ML-r²SCAN+rVV10 with HSE06 band edges gives ML GeS/Pt(110) (remark: this method failed a lab check) a Schottky barrier height for electrons of 1.0 eV.
ML-r2SCAN predicts that the Hf2BeFeAs(110) surface (space group F-43m) has a work function φ of 3.8 eV.
ML-r2SCAN gives PrRh2P2 (space group P4/nmm) a formation energy per atom of -1.2 eV per atom.
ML-r2SCAN predicts that amorphous Si65Al24Ta11 oxynitride with 10% N (remark: a learned potential made the glass) has an energy of formation per atom of -2.7 eV per atom.
ML-r2SCAN gives the LuYO3(01-11) surface (space group P3m1) a specific surface energy of 1.2 J/m^2.
ML-r2SCAN gives Mg20ScNi4Ag3 (space group P-6m2) a G-modulus of 26 GPa.
ML-r2SCAN gives amorphous Si84Zr16 oxynitride with 16% N (remark: a learned potential made the glass) a static dielectric constant of 6.0.
ML-HSEsol gives Ge3Hg8BeTe12 (space group P1) an estimated band-gap energy of 0.6 eV.
ML-r2SCAN gives Ti2NbO6 (space group I41/amd) a bulk resistivity at room temperature of 66 μΩ cm.
ML-r2SCAN gives amorphous AlGaB (atomic ratio Al:Ga:B = 71:24:5) (remark: a learned potential made the glass) a density of 4.1 g/cm3.
ML-r2SCAN gives HfPd4Au (space group Pmmm) a formation energy per atom of -0.6 eV per atom.
ML-r²SCAN+rVV10 with HSE06 band edges gives Pnma TiSi(210) on Pnma LaLuO3(100) (remark: this method failed a lab check) a Schottky barrier height for electrons of 2.8 eV.
ML-r²SCAN+rVV10 with HSE06 band edges predicts that a P21/m Pt6Si5(001)/I4mm Pb2ZrTiO6(110) [perovskite (100)] stack (remark: this method failed a lab check) has a Schottky barrier height for electrons of 0.7 eV.
ML-r2SCAN gives CoSr2Ge3 (space group C2) a G-modulus of 34 GPa.
ML-r²SCAN+rVV10 gives Si7Ge6Se6S18 (space group C2/m) an estimated band-gap energy of 1.6 eV.
ML-HSE06 gives amorphous Si–Ti–O (26.3 at.% Si, 7 at.% Ti and 66.7 at.% O) (remark: a learned potential made the glass) an estimated energy gap including band tails of 5.1 eV.
ML-r²SCAN with HSE06 band edges predicts that the point defect In_Cd in Ag2CdGeS4 (space group I-4) (in the growth regime where the defect forms most readily) (remark: further charges may be stable) has a formation energy (EF = Eg/2) of 0.2 eV.
ML-r2SCAN gives LiMnZn6 (space group P2/m) a G-modulus of 38 GPa.
ML-r2SCAN gives CaSrSi (space group Pnma) (temperature: 300) an isotope-pure κph at T = 300 K, averaged over directions (BTE, r2SCAN) of 2.4 W/mK.
ML-r²SCAN+rVV10 gives amorphous Zn–Ga–In–O (15.1 at.% Zn, 14.2 at.% Ga, 13.8 at.% In and 57 at.% O) (remark: a learned potential made the glass) a ΔE_form of -1.8 eV per atom.
an ML model of a dielectric-dependent hybrid with spin–orbit coupling predicts that SrZrO3/NaSbO3 on GdScO3(001) (remark: this method failed a lab check) has a valence band offset Ev(SrZrO3) − Ev(NaSbO3) of 0.2 eV.
ML-r2SCAN predicts that the largely disordered Zr3Rh/a-ZrO2 interface (remark: a learned potential made the glass; this method failed a lab check) has an effective work function (EWF) of 3.6 eV.
ML-r2SCAN predicts that Ca6LaHf10Cu2Ag4 (space group P63/mcm) has an ωp of 2.0 eV.
ML-r²SCAN, quasi-harmonic to first order gives Ti4NiW7N11 (space group P4/mmm) an αV/3 at 300 K (r2SCAN) of 6 10⁻⁶/K.